These calculated values have been blurred a little, so none is exact

approximate HSE06 run on α-Al2O3, N_O-V_Al pair (remark: N_O–v_Al can rearrange into a lower defect) finished: transition level above valence band (0/-1) = 2.51 eV
approximate HSE06 run on zircon-type HfSiO4, N on O's site next to Si on Hf's site finished: binding energy of the 0 complex = 0.71 eV
approximate HSE06 run on hexagonal La2O3 (P-3m1), nearest-neighbour configuration of Ge occupying one La site and N on the O sublattice (remark: Ge_La–N_O(+5) may not be converged) finished: +5/+3 charge-state transition energy above the VBM = 2.32 eV
approximate HSE06 run on wurtzite AlN (P63mc), nearest-neighbor pair of a Sc_Al substitution and magnesium in place of one aluminum atom finished: binding energy (positive if they attract) (Mg_Al(-1) + Sc_Al(0) → Mg_Al–Sc_Al(-1)) = 0.07 eV